Surrogate-model predictions

Calculations on Fd-3m SrPd2(100) on Fm-3m Co2MnAl(110) with estimated r²SCAN+rVV10 yield a work of separation of 2.8 J/m². With estimated r²SCAN+rVV10, we obtain for tetragonal MoO₂(001)/Rh₂P(111) a work of separation of 1.9 J/m². With estimated r²SCAN+rVV10, we obtain for HfO₂(010) [Pbca]/HfSe₃(001) a work of separation of 0.4 J/m². With estimated r²SCAN+rVV10, we obtain for ScRh₃(100)/Ge(110) (remark: this method failed a lab check: work of separation) a work of separation of 4.2 J/m². With estimated r²SCAN+rVV10, we obtain for Au(001)/rutile-type TiO₂(101) (remark: this method failed a lab check: a work of adhesion's change between two substrates) a work of separation of 0.7 J/m². With estimated r²SCAN+rVV10, we obtain for Os(101̄1)/LaNi₂(110) a work of separation of 4.3 J/m². With estimated r²SCAN+rVV10, we obtain for R-3m RbLuSe2(11-20) on R-3m KHoS2(0001) a work of separation of 0.4 J/m². Calculations on Co₂FeAl(100)/SnF₄(001) with estimated r²SCAN+rVV10 (remark: this method failed a lab check: work of separation) yield a work of separation of 1.2 J/m². Calculations on La₂BiO₂(101)/Ta₃B₂(100) with estimated r²SCAN+rVV10 yield a work of separation of 2.2 J/m². Calculations on Bi₄Se₃(0001)/Bi₂Te₃(0001) with estimated r²SCAN+rVV10 (remark: this method failed a lab check: work of separation) yield a work of separation of 0.4 J/m². With estimated r²SCAN+rVV10, we obtain for TiSi₂(010) [Cmcm]/Y₂BiO₂(001) a work of separation of 2.8 J/m². With estimated r²SCAN+rVV10, we obtain for Ni(100)/bcc W(110) a work of separation of 5.3 J/m². With estimated r²SCAN+rVV10, we obtain for NaCl(110)/CoAl₂O₄(100) a work of separation of 1 J/m². With estimated r²SCAN+rVV10, we obtain for ErMg(110)/AlInP₂(100) [zincblende (110)] (remark: this method failed a lab check: work of separation) a work of separation of 2.1 J/m². With estimated r²SCAN+rVV10, we obtain for NdCd(110)/CrO₂(110) a work of separation of 3.4 J/m². Calculations on Sr₂Ru₃O₁₀(101̄)/Ge(100) with estimated r²SCAN+rVV10 (remark: this method failed a lab check: work of separation) yield a work of separation of 2.3 J/m². Calculations on R-3m Sb(0001) on P-3m1 SrZn2As2(0001) with estimated r²SCAN+rVV10 (remark: this method failed a lab check: work of separation) yield a work of separation of 0.7 J/m². With estimated r²SCAN+rVV10, we obtain for Fm-3m MnS(100) on P-1 HfZrO4(001) [baddeleyite (001)] a work of separation of 1.6 J/m². With estimated r²SCAN+rVV10, we obtain for LaGaO₃(001)/Mg₂Ge(110) a work of separation of 1.6 J/m². Calculations on Pm-3m NbIr3(111) on P63/mmc Pm(0001) with estimated r²SCAN+rVV10 yield a work of separation of 3.9 J/m². With estimated r²SCAN+rVV10, we obtain for β-W(110)/TlErS₂(0001) (remark: this method failed a lab check: work of separation) a work of separation of 1.6 J/m². Calculations on V₂AlC(101̄0)/RbI(110) with estimated r²SCAN+rVV10 (remark: this method failed a lab check: work of separation) yield a work of separation of 0.3 J/m². Calculations on GaAs(100)/AgLaOS(102) with estimated r²SCAN+rVV10 yield a work of separation of 1 J/m². Calculations on TiW(111) [bcc (111)]/Sb₂Te₃(0001) with estimated r²SCAN+rVV10 (remark: this method failed a lab check: work of separation) yield a work of separation of 2.4 J/m². With estimated r²SCAN+rVV10, we obtain for YAg(110)/NaCl(100) (remark: this method failed a lab check: work of separation) a work of separation of 0.4 J/m². Calculations on P-62m Pd2Ge(11-21) on Pm-3m ZrRh3(111) with estimated r²SCAN+rVV10 yield a work of separation of 3.7 J/m². With estimated r²SCAN+rVV10, we obtain for Ti₂C(100)/BaHBr(001) (remark: this method failed a lab check: work of separation) a work of separation of 0.5 J/m². Calculations on NiSb(101̄0)/Hf₂S(101̄0) with estimated r²SCAN+rVV10 yield a work of separation of 1.3 J/m². With estimated r²SCAN+rVV10, we obtain for Zr₂Si(001)/LiTl(100) a work of separation of 2.5 J/m². Calculations on NbGe₂(0001)/Cu₂CdSiTe₄(001) with estimated r²SCAN+rVV10 (remark: this method failed a lab check: work of separation) yield a work of separation of 1.2 J/m². With estimated r²SCAN+rVV10, we obtain for Fm-3m Au(111) on P43212 SiO2(001) (remark: this method failed a lab check: work of separation) a work of separation of 1.3 J/m². Calculations on PtCoO₂(0001)/CaO(100) with estimated r²SCAN+rVV10 (remark: this method failed a lab check: work of separation) yield a work of separation of 1.9 J/m².